Predictions of a model fitted to DFT for real and hypothetical materials

We ran ML-HSE on C21H16BrNO in P-1 and found that its predicted band gap is 3.35 eV.

We ran ML-r²SCAN on InRb8Te in P3m1 and found that its resistivity at 300 K is 20.2 μΩ cm.

We ran ML-r²SCAN on the (130) surface of IrO6Pd2 in Pnnm and found that its work function is 6.67 eV.

We ran an ML model of the study of adsorption in HSE06 (starting from r2SCAN's structures) on the (0001) surface of Ba3Nb2O8 in R-3m and found that its adsorption energy of H by HSE06 is 1.43 eV.

We ran ML-r²SCAN on CaF6InK in P-31c and found that its hole mass is 29.3 m_e.

We ran ML-r2SCAN with HSE06 band edges on a substitutional F impurity at the Se site in AgSe2Tm in P2_12_12_1 (in the growth environment that most promotes this defect) (remark: further charges may be stable) and found that its formation energy with Fermi level in mid gap is 1.77 eV.

When Li2RhIn in F-43m is calculated with ML-r²SCAN, the formation energy is -0.40 eV/atom.

When a substitutional Pt impurity at the Mg site in BaBi2Mg2 in P-3m1 is calculated with ML-r2SCAN+rVV10 with HSE06 band edges (remark: further charges may be stable), the transition level above valence band (+1/0) is 0.06 eV.

We ran ML-r²SCAN on F8GaIn2 in C2/m and found that its plasma frequency is 2.92 eV.

We ran ML-r²SCAN on a neutral missing N atom in N18Ti7V9 in P3_121 (N-rich limit) and found that its formation energy is 1.32 eV.

We ran ML-r²SCAN on a neutral missing Os atom in OsSc12 in Im-3 (Os-rich limit) and found that its formation energy is 2.55 eV.

When CeSi3N5 in P212121 is calculated with ML-r²SCAN, the formation energy is -1.47 eV/atom.

We ran an ML model of an optimally tuned hybrid with spin-orbit coupling on CeCs3Ho2Te6 in C2/m (remark: 4f levels left out) and found that its predicted band gap is 2.65 eV.

We ran ML-r²SCAN on O17Pt3Sc2SeTe3 in P6_3mc and found that its shear modulus is 57 GPa.

We ran ML-r2SCAN+rVV10 on P4/mcc NbTe4(100) on F-43m BAs(111)A, fit 2 (remark: this method failed a lab check) and found that its work of separation is 1.10 J/m².

When the (11-20) surface of ordered Mg0.75Zn2.25NiRh in P3m1 is calculated with ML-r²SCAN, the work function is 4.40 eV.

When N on O's site in KBePO4 in Pna21 is calculated with ML-HSE (remark: further charges may be stable), the transition level above valence band (0/-1) is 3.09 eV.

When the Sn0.0625Ge0.9375/AlSb0.9375As0.0625 interface, strained to GaAs0.3125Sb0.6875 (001) is calculated with ML-HSE06 + SOC (remark: this method failed a lab check), the electron barrier from the first layer into the second is 0.86 eV.

When the (100) surface of Cu5FeS4 in Pm is calculated with ML-r²SCAN, the surface energy is 0.34 J/m2.

We ran ML-r²SCAN on the (001) surface of Al2Au2Zr3 in Immm and found that its surface energy is 1.70 J/m2.

When Ba3V2O8 (01-12) covered by TaS2 (0001) is calculated with ML-r2SCAN+rVV10 with HSE06 band edges (remark: this method failed a lab check), the electron barrier is 3.90 eV.

We ran ML-r2SCAN+rVV10 on Ag (111)/WO2 (100) (remark: this method failed a lab check) and found that its work of separation is 1.15 J/m².

When CAsTe in P213 is calculated with ML-r²SCAN, the electron effective mass is 1.12 m_e.

We ran ML-r²SCAN on AlGaN2 (000-1) contacted by Hf5Sn3 and found that its interface energy is 0.17 J/m².

When Tc3Rh on amorphous Al2O3 is calculated with ML-r²SCAN (remark: a learned potential made the glass), the unrelaxed work of separation is 1.88 J/m².

We ran ML-r2SCAN+rVV10 with HSE06 band edges on P-4m2 Ga2AsP(100) [zincblende (110)] on Pn-3m Ag2O(110) and found that its valence offset (film less substrate) is 0.55 eV.

We ran ML-r2SCAN+rVV10 with HSE06 band edges on interstitial H in MoNi2O10Te2 in Pmm2 (remark: further charges may be stable) and found that its transition level above valence band (+1/0) is 2.34 eV.

When Al5C4 in C2/m is calculated with ML-r²SCAN, the bulk modulus is 160 GPa.

When the (80-1) surface of Ta17O9Se10 in C2/m is calculated with ML-r²SCAN, the work function is 3.94 eV.

We ran ML-r²SCAN on a neutral P vacancy in Sc6PS5 in C2/m (P-rich) and found that its formation energy is 3.99 eV.

When a dilute As solute in Mo in Im-3m is calculated with ML-r²SCAN, the heat of solution from its element is 0.46 eV.

We ran ML-r2SCAN+rVV10 on amorphous IGZO (In:Zn:Ga = 42:42:16) (remark: a learned potential made the glass) and found that its formation energy is -1.72 eV/atom.